ML-r2SCAN+U+rVV10 predicts that the (10-17) surface of CrCl3 (space group R-3) has an energy of occupied surface states above the valence band maximum of 0.384 eV.
ML-r2SCAN gives the scandium aluminate (10-12) surface (space group P63/mmc) an energy of occupied surface states above the valence band maximum of 0.56 eV.